ZnO(11-20) [P63mc]/BaTiO3(010) [Amm2] heterojunction by ML-r²SCAN+rVV10 with HSE06 band edges => valence band step from BaTiO3 to ZnO 0.41 eV
non-crystalline (SiO2)0.78(Na2O)0.11(Al2O3)0.061(B2O3)0.049 by ML-r²SCAN (remark: a learned potential made the glass) => εs 4.88
I4/m Zr5Te4(110) on P4/mmm MnPt(110) by ML-r²SCAN+rVV10 (remark: this method failed a lab check) => W_sep 1.94 J m⁻²
film of HfB2(0001) [P6/mmm] on HgCdTe2(100) [P-4m2] [zincblende (110)], coincidence cell 2 by ML-r²SCAN+rVV10 (remark: this method failed a lab check) => W_sep 2.53 J m⁻²
non-crystalline Co58Ge28Si14 (at.%) by ML-r²SCAN+rVV10 (remark: a learned potential made the glass) => Young's modulus E 146 GPa
β-Al1.25In0.5Ga0.25O3/β-Al0.75In0.25GaO3 on β-Ga2O3(001) by an ML model of a dielectric-dependent hybrid + spin-orbit coupling (remark: this method failed a lab check) => valence band step from β-Al0.75In0.25GaO3 to β-Al1.25In0.5Ga0.25O3 -0.08 eV
TaRu on AlGaAs2(001) by ML-r²SCAN with HSE06 band edges (remark: this method failed a lab check) => Schottky barrier height for electrons 0.91 eV
Sc4As3Se in I4/mmm, neutral Sc vacancy, Sc-rich by ML-r²SCAN+rVV10 => formation energy E_f 3.82 eV